A fitted model's guesses for known or invented materials (not calculations)

ML-HSE06 + spin-orbit coupling run on Ge0.28125Si0.71875/Ga0.375Al0.625As on a (001) Si0.78125Ge0.21875 substrate (remark: this method failed a lab check) finished: VBO (Si0.71875Ge0.28125 − Al0.625Ga0.375As) = 0.14 eV
ML-DFT-r2SCAN run on Sc4AuGeC2 [P-6m2], (10-10) surface finished: surface energy σ = 1.29 J m-2
ML-DFT-r2SCAN run on Zr3Ir on ZnO(000-1) finished: interfacial energy = -5.30 J m-2
ML-r2SCAN+rVV10 run on single-layer MoTe2/Pd(100) finished: energy per unit area to separate the interface into unrelaxed slabs = 1.71 J m-2
ML-DFT-r2SCAN run on Ba2CdS3 [Pnma] finished: r2SCAN-calculated ε_inf = 5.05
an ML model of the study of a defect (r2SCAN+rVV10, against HSE06's band edges) run on alpha-BrHfN, C incorporated on the N sublattice (remark: further charges may be stable) finished: ΔHf of the defect at EF = E_VBM + Eg/2 in its most favorable growth limit = 1.50 eV
ML-DFT-r2SCAN run on Ni0.54Ge0.23B0.23 glass (remark: a learned potential made the glass; the modulus is about 15% above a fully relaxed glass's) finished: modulus of elasticity = 121 GPa
ML-DFT-HSE06 run on CsNOSi [Ima2] finished: estimated energy band gap = 4.57 eV